Output of a DFT surrogate for possibly hypothetical materials

ML-r2SCAN shifted to the HSE06 gap gives orthorhombic Ca1 Ge1 Rh2 S8 V2 (space group #62) a long-wavelength Δn of 0.29.
ML-r2SCAN+rVV10 predicts that a film of cubic KCl(100) on orthorhombic ScAlN2(010) [wurtzite (10-10)] has a potential step due to the interface dipole of -0.99 eV.